Estimates, from a fitted model

Columns: ML-estimated bandgap [eV]; ML-estimated thermal conductivity [W/(m K)]
RbPBaO$_4$ | 7.12 1.5
Cr$_{0.2}$W$_{0.8}$O$_3$ | 2.47 4.2
Rb$_3$Ta$_2$CuSe$_{12}$ | 1.36 0.72
TbBiSb$_2$O$_8$ | 3.20 2.4
Rb$_{1.54}$Cu$_{1.72}$Ti$_{6.28}$O$_{16}$ | 2.05 2.2
Ba$_4$Ti$_2$Zn$_7$N$_{10}$ | 2.08 1.8
Rb$_{0.1}$Tl$_{1.9}$Pb$_3$C$_3$I$_9$F$_2$ | 2.30 0.34
SrHf0.08Ti0.92O3 | 3.24 7.1
CuSe$_{1.65}$O$_{0.35}$ | 0.99 4.9
Cd4Co0.0003Ni0.0047GeS6 | 2.50 1.6
LiCSeO$_3$F$_3$ | 5.44 1.2
CsCeS$_2$O$_8$ | 3.79 2.1
Rb0.75Cs0.25GeI3 | 1.63 0.40
I-42d RbIn2AgTe4 | 1.02 0.51
N$_{0.2}$O$_{0.8}$ | 4.18 2.3
C$_4$H$_{19}$Cs$_{19}$Cd$_7$N$_4$Se$_{19}$ | 2.43 0.57
KBe$_2$BrO$_3$F$_2$ | 4.82 1.8
P21/c Ta0.5Nb1.5CoP6O21 | 2.57 2.6
Hf0.25Ti0.75O2 | 3.30 3.1
Co0.25Fe0.75F3 | 2.98 3.6
Mg$_{0.95}$Al$_{0.05}$C$_2$ | 3.44 9
SrCu$_2$Si$_{0.4}$Sn$_{0.6}$Se$_4$ | 1.71 0.62
Rb$_4$BiAs$_3$Se$_7$ | 1.08 0.43
Er$_2$W$_3$O$_{12}$ | 3.91 2.4
K$_3$Sb$_2$Br$_{5.3}$Cl$_{3.7}$ | 2.55 0.44
Ba$_2$CdSe$_6$Te | 1.68 0.54
P-1 Mo3Tl1.92Cs0.08I4O20 | 2.89 1.1
Al$_3$AgAs$_2$O$_2$ | 1.37 2.8
GeHg$_7$Sb$_4$Br$_6$ | 1.42 0.38
InCr$_{5.4}$Al$_{0.6}$S$_8$ | 0.91 1.6
S$_{0.99}$Te$_{0.01}$ | 2.62 1.7
F$\bar{4}$3m NaCdP | 1.07 2.8